Q: What does ML-r2SCAN+rVV10 with HSE06 band edges give for Fm-3m NaBr(100) on P2/c NiWO4(010)?
A: The valence band discontinuity ΔEv (positive if higher in NaBr) is 0.10 eV.

Q: What does ML-r2SCAN+rVV10 give for Ni(111)/Mo2C(111) (remark: this method failed a lab check)?
A: The work of separation is 3.81 J m⁻².

Task: estimate the ML-DFT (r2SCAN) result for TiSnTeI3O3 (Cmce).
Answer: r2SCAN electronic dielectric constant 6.93

Q: What does ML-DFT (r2SCAN) give for the (11-20) surface of MgSc3NOF12 (R3m) (from the bulk band edges)?
A: The valence band maximum below the vacuum level is 9.01 eV.

Task: estimate the ML model of an optimally tuned hybrid with spin-orbit coupling result for CaAl2SiO6 (P1).
Answer: estimated bandgap energy 8.31 eV

Q: What does ML-DFT (r2SCAN) give for TiB (Cmcm)?
A: The room-temperature resistivity is 13.7 μΩ cm.

Task: estimate the ML-r2SCAN+rVV10 with HSE06 band edges result for a film of Cu3Sn(001) on PbZrO3(001) (remark: this method failed a lab check).
Answer: Schottky barrier height for electrons 1.07 eV

Q: What does ML-r2SCAN+rVV10 give for I4/mmm TiAl3(001) on P-421m AgYTe2(001) (remark: this method failed a lab check)?
A: The work of separation is 1.44 J m⁻².

Q: What does ML-hybrid DFT (HSE06) give for AlSnTaO6 (Pnc2)?
A: The estimated bandgap energy is 4.78 eV.

Task: estimate the ML-r2SCAN+rVV10 with HSE06 band edges result for the LiCoO2(10-14)/CdCl2(0001) heterointerface.
Answer: valence band discontinuity ΔEv (positive if higher in LiCoO2) 2.67 eV

Q: What does ML-r2SCAN+rVV10 give for BaAgYSe3 (P21/m)?
A: The bulk elastic modulus is 48.0 GPa.

Task: estimate the ML-r2SCAN, quasi-harmonic to first order result for Sc4Ir2Pd (I4/mmm).
Answer: mean linear thermal expansion coefficient at 300 K from r2SCAN 8.9 ×10⁻⁶ K⁻¹

Q: What does ML-r2SCAN with HSE06 band edges give for the point defect Ga_Ge in Al11Ge20As33 (P-1) (remark: further charges may be stable)?
A: The acceptor ionization energy (0/-) is 0.05 eV.

Q: What does ML-DD-RSH-CAM with spin-orbit coupling give for α-zinc silicate?
A: The estimated bandgap energy is 7.16 eV.

Task: estimate the ML-r2SCAN with hybrid band edges result for amorphous SnZrO4 on 4H-SiC (remark: a learned potential made the glass; this method failed a lab check).
Answer: conduction band discontinuity ΔEc (positive if higher in SnZrO4) -0.83 eV

Task: estimate the ML-DFT (r2SCAN) result for Hf3Ni7Si4 (C2/m).
Answer: bulk elastic modulus 200 GPa